PdVSb [No. 129] by ML-r2SCAN+rVV10, from the Fermi surface -> mean plasma frequency 2.98 eV
rhombohedral B6As(01-12) contacted by bcc Cs(100) by ML-r2SCAN+rVV10 with HSE06 band edges (remark: this method failed a lab check) -> electron barrier 1.14 eV
Tl(0001) on YOF(0001) (rhombohedral oxyfluoride structure) by ML-r2SCAN+rVV10 with HSE06 band edges -> electron barrier 2.44 eV
SiTe2Se2 [P1] by ML-r2SCAN and r2SCAN+rVV10 -> static permittivity 10.8
cubic SrF2(110)/trigonal BaSb2O6(10-11) by ML-r2SCAN+rVV10 (remark: this method failed a lab check) -> work of separation 0.81 J/m²
YbCa3Se4 [No. 47], (0 1 0) face by ML-r²SCAN -> surface energy 0.53 J/m²
Sn [I41/amd], dilute Zr solute by ML-r²SCAN -> heat of solution from its element 0.24 eV
LiHf3Ti2O12H6 [No. 12] by ML-r2SCAN+U+rVV10 -> mean electron mass 5.2 electron masses
Au8PtNi [No. 155] by ML-r²SCAN -> bulk modulus 164 GPa
Y4Ni3Ge [Pmc21] by ML-r²SCAN -> plasma frequency 2.44 eV
Se [No. 13], (0 1 0) face by ML-r2SCAN+rVV10 -> ionization potential 5.33 eV
GaInN2 [No. 122], iron replacing gallium by ML-HSE06 (remark: further charges may be stable) -> transition level above valence band (+1/0) 0.23 eV
TiLiRbSe3 [No. 15] by ML-r2SCAN+rVV10 -> mean electron mass 1.28 electron masses
NaCl-type PaAs(100)/cubic LaNi2(110) by ML-r2SCAN+rVV10 (remark: this method failed a lab check) -> work of separation 2.38 J/m²
Bi2Au3Ag [No. 166] by ML-r2SCAN+rVV10 -> energy of formation 0.04 eV per atom
RbCdAs [Pnma] by ML-G0W0 with spin-orbit coupling -> predicted band gap 0.68 eV
PbAlO4Dy [No. 62] by ML-r²SCAN -> static permittivity 19.3
Ge3Si13 [No. 1], aluminum replacing germanium by ML-HSE06 (remark: further charges may be stable) -> transition level above valence band (0/-1) 0.03 eV
Cu4Sr2BaAs4 [No. 44] by ML-r²SCAN -> energy of formation -0.77 eV per atom
cubic Ca3SnO(100)/cubic SiGe(110) by ML-r2SCAN+rVV10 (remark: this method failed a lab check) -> work of separation 1.59 J/m²
TaGaO4 [No. 12], neutral vacant tantalum site, Ta-rich growth conditions by ML-r²SCAN -> defect formation energy 15.50 eV
P63/mmc Ti2AlC(0001) on P-6m2 MoC(10-10) by ML-r2SCAN+rVV10 (remark: this method failed a lab check) -> work of separation 6.18 J/m²
amorphous Ba48Si47Al5 oxide by ML-r2SCAN with HSE06's shift (remark: a learned potential made the glass; this method failed a lab check) -> predicted Tauc gap 5.78 eV
hexagonal YSi2(10-11)/orthorhombic V2MoO8(010) by ML-r2SCAN+rVV10 (remark: this method failed a lab check) -> work of separation 2.48 J/m²
interface of Al0.8125Ga0.1875As0.875P0.125 with In0.5625Ga0.4375As0.5625P0.4375, coherently strained to (001)-oriented In0.5625Al0.4375As by ML-HSE06 + spin-orbit coupling (remark: this method failed a lab check) -> hole barrier from the first layer into the second -0.17 eV
amorphous gallium titanium silicon oxide (Ga0.7Ti0.27Si0.03O1.65) by ML-r2SCAN+rVV10 (remark: a learned potential made the glass) -> formation energy -2.42 eV/atom
PdZnV [No. 62], neutral vacant zinc site, Zn-rich growth conditions by ML-r²SCAN -> defect formation energy 1.67 eV
amorphous Zn67In18Ga15 oxide by ML-r2SCAN+rVV10 (remark: a learned potential made the glass) -> Young's modulus 96 GPa
CeTi5N5 [No. 12], (1 0 1) face by ML-r²SCAN -> surface energy 1.42 J/m²
Ra2PCl [R-3m] by ML-r2SCAN+rVV10 -> static permittivity 14.1
MnAl2 [Fd-3m], Al and Mn on each other's sites, charge: 0 by ML-r²SCAN -> energy to exchange two nearby atoms 0.68 eV
a-SiO2 with a Zn3In metal gate by ML-r²SCAN (remark: a learned potential made the glass; this method failed a lab check) -> effective work function 4.08 eV